Sn(100) on Si3N4(10−10) (α-silicon nitride structure) by ML-r2SCAN+rVV10 with HSE06 band edges → Ec − EF at the interface 4.0 eV
C8H20Cl4WO2 (No. 14) by ML-r2SCAN+rVV10 → electron band mass 20 m0
Bi6Sn3TeO18 (P1), Sb on Sn's site, in the growth that favours it most by ML-r2SCAN with HSE06 band edges (remark: further charges may be stable) → midgap formation energy -0.4 eV
I4/mcm W5Si3(110) on P63/mmc MoTe2(0001) by ML-r2SCAN+rVV10 (remark: this method failed a lab check) → work per unit area to separate the interface into two free surfaces 1.2 J m⁻²
Si-Al-O glass (cation ratio Si:Al = 80:20) by ML-DFT-HSE06 (remark: a learned potential made the glass) → predicted E_gap (incl. tail states) 6.1 eV
Al(001) in contact with SiO2(110) (rutile type) by ML-r2SCAN+rVV10 (remark: this method failed a lab check) → reversible work per unit area to separate the interface into two free surfaces 0.9 J m⁻²
P63/mmc CaIn2P2(0001) on Fm-3m CaS(100) by ML-r2SCAN+rVV10 (remark: this method failed a lab check) → work per unit area to separate the interface into two free surfaces 0.7 J m⁻²
In0.875Al0.125As/In0.75Al0.25P on InP(001) by ML-HSE06 with spin–orbit coupling (remark: this method failed a lab check) → conduction-band offset (In0.75Al0.25P minus In0.875Al0.125As) 0.6 eV
Ni13Pu3 (I4/mmm), (102) surface by ML-DFT-r2SCAN → workfunction 3.8 eV
Zn(0001)/1L SnO by ML-r2SCAN+rVV10 → rigid work of separation 0.4 J m⁻²
Zr2ZnSn (No. 123) by ML-DFT-r2SCAN → Drude plasma frequency 4.4 eV
ZnAl10O16 (No. 160), Li_Zn by ML-r2SCAN with HSE06 band edges (remark: further charges may be stable) → (−/0) defect level above the top of the valence band 1.3 eV
Fm-3m NaF(100) on P-4m2 InGaAs2(100) [zincblende (110)] by ML-r2SCAN+rVV10 with HSE06 band edges → valence-band offset (NaF minus InGaAs2) -5.1 eV
Ba2GaNbO6 (No. 225), Ti_Nb by ML-r2SCAN with HSE06 band edges (remark: further charges may be stable) → (−/0) defect level above the top of the valence band 0.8 eV
film of largely disordered LuTi on amorphous HfSiO4, interfacial oxygen 7 nm⁻² by ML-DFT-r2SCAN (remark: a learned potential made the glass) → unrelaxed work of adhesion 2.9 J m⁻²
BaSr2Pd2 (P4/mbm) by ML-DFT-r2SCAN → Drude plasma frequency 1.7 eV
ZrFe14Al (No. 215), (110) face by ML-DFT-r2SCAN → surface energy σ 2.3 J m⁻²
BaNb2Al2P7 (Pmma) by ML-r2SCAN+rVV10 → predicted bandgap energy 0.0 eV
Ni-Si-N glass (36 at.% Si and 25 at.% N, balance Ni, density 2.852 g/cm³) by ML-DFT-r2SCAN (remark: a learned potential made the glass) → static relative permittivity εr 15
bilayer ZrCl by ML-r2SCAN+rVV10 (remark: this method failed a lab check) → energy per unit area required to separate the layers 0.27 J m⁻²
Se-Te-Ge-Si glass (28 at.% Te, 23 at.% Ge and 17 at.% Si, balance Se) by ML-r2SCAN+D3 (remark: a learned potential made the glass) → predicted Eg excluding tail states 1.4 eV
Be6BBr3F12 (R3m), (21-31) surface by ML-DFT-r2SCAN → surface energy σ 0.4 J m⁻²
amorphous C64B19N17 at 2.802 g/cm³ by ML-r2SCAN+rVV10 (remark: a learned potential made the glass) → Young's modulus of elasticity 450 GPa
Ac2LaTi3V3O18 (No. 148) by ML-DFT-r2SCAN → ε∞ (r2SCAN) 5.0
VNb(PO4)2 (No. 11) by ML-r2SCAN+U → mh* 9 m0
K(110) in contact with SiO2(0001) (quartz type) by ML-r2SCAN+rVV10 (remark: this method failed a lab check) → reversible work per unit area to separate the interface into two free surfaces 0.2 J m⁻²
Ti3Cu4 on top of SiGe(100) by ML-r2SCAN with HSE06 band edges (remark: this method failed a lab check) → Ec − EF at the interface 0.5 eV
SnMoSe4 (No. 187) by ML-r2SCAN+rVV10 → Drude plasma frequency 0.6 eV
amorphous Si81B13Al6 oxide by ML-r2SCAN with HSE06's shift (remark: a learned potential made the glass; this method failed a lab check) → predicted optical band gap (Tauc) 7.9 eV
BaAuCuTe2 (No. 62) by ML-HSE06+D3 → predicted bandgap energy 1.1 eV
Zn8Si7Sn7Ir4F4 (No. 20), (001) face by an ML model of the study of adsorption in HSE06 (starting from r2SCAN's structures) → HSE06-calculated fluorine adsorption energy ΔE_F -0.6 eV
Zr14.7Sr12.6In8.4Hf6.3O39.4N18.6 glass by ML-DFT-r2SCAN (remark: a learned potential made the glass) → static relative permittivity εr 19